Crystal, Method, Remark, Result
Al0.9375Ga0.0625P/Ge on GaAs(110), ML-HSE06 with spin–orbit coupling, this method failed a lab check, valence band offset ΔEv (positive if lower in Ge) -1.5 eV
junction between InAs and In₀.₀₆₂₅Al₀.₉₃₇₅As₀.₃₇₅Sb₀.₆₂₅ grown on In₀.₉₁₂₅Al₀.₀₈₇₅As(001), ML-HSE06 with spin–orbit coupling, this method failed a lab check, valence band offset ΔEv (positive if lower in In₀.₀₆₂₅Al₀.₉₃₇₅As₀.₃₇₅Sb₀.₆₂₅) -0.1 eV
junction between GaAs and In₀.₄₃₇₅Al₀.₅Ga₀.₀₆₂₅As grown on InP(001), ML-HSE06 with spin–orbit coupling, this method failed a lab check, valence band offset ΔEv (positive if lower in In₀.₄₃₇₅Al₀.₅Ga₀.₀₆₂₅As) 0.4 eV
junction between InₓAl₁₋ₓP (x = 0.5625) and Al₀.₀₆₂₅Ga₀.₉₃₇₅As₀.₅P₀.₅ grown on Al₀.₉₃₇₅Ga₀.₀₆₂₅P(110), ML-HSE06 with spin–orbit coupling, this method failed a lab check, valence band offset ΔEv (positive if lower in Al₀.₀₆₂₅Ga₀.₉₃₇₅As₀.₅P₀.₅) -0.3 eV
Ge/In0.4375Ga0.5625P on GaP(001), ML-HSE06 with spin–orbit coupling, this method failed a lab check, valence band offset ΔEv (positive if lower in In₀.₄₃₇₅Ga₀.₅₆₂₅P) 1.1 eV
In0.125Ga0.875P0.75Sb0.25/Al0.25Ga0.75As0.4375P0.5Sb0.0625 on In0.1875Al0.8125As(001), ML-HSE06 with spin–orbit coupling, this method failed a lab check, valence band offset ΔEv (positive if lower in Al₀.₂₅Ga₀.₇₅As₀.₄₃₇₅P₀.₅Sb₀.₀₆₂₅) 0.2 eV
junction between InₓGa₁₋ₓAs (x = 0.1875) and In₀.₈₇₅Al₀.₁₂₅As₀.₆₂₅Sb₀.₃₇₅ grown on InAs(001), ML-HSE06 with spin–orbit coupling, this method failed a lab check, valence band offset ΔEv (positive if lower in In₀.₈₇₅Al₀.₁₂₅As₀.₆₂₅Sb₀.₃₇₅) -0.1 eV
junction between InₓGa₁₋ₓP (x = 0.75) and InAs₁₋ₓPₓ (x = 0.3125) grown on InSb(001), ML-HSE06 with spin–orbit coupling, this method failed a lab check, valence band offset ΔEv (positive if lower in InAs₀.₆₈₇₅P₀.₃₁₂₅) 0.0 eV
junction between InₓAl₁₋ₓP (x = 0.8125) and InₓGa₁₋ₓAs (x = 0.75) grown on GaAs(001), ML-HSE06 with spin–orbit coupling, this method failed a lab check, valence band offset ΔEv (positive if lower in In₀.₇₅Ga₀.₂₅As) -0.7 eV
junction between GaAs₁₋ₓSbₓ (x = 0.5) and In₀.₅₆₂₅Ga₀.₄₃₇₅As₀.₃₁₂₅Sb₀.₆₈₇₅ grown on InSb(001), ML-HSE06 with spin–orbit coupling, this method failed a lab check, valence band offset ΔEv (positive if lower in In₀.₅₆₂₅Ga₀.₄₃₇₅As₀.₃₁₂₅Sb₀.₆₈₇₅) 0.1 eV
junction between In₀.₀₆₂₅Al₀.₄₃₇₅Ga₀.₅N and GaN grown on Al₀.₂₅Ga₀.₇₅N(0001), ML-HSE06 with spin–orbit coupling, this method failed a lab check, valence band offset ΔEv (positive if lower in GaN) -0.2 eV
InAs0.125P0.875/In0.25Ga0.75As on InP(001), ML-HSE06 with spin–orbit coupling, this method failed a lab check, valence band offset ΔEv (positive if lower in In₀.₂₅Ga₀.₇₅As) -0.4 eV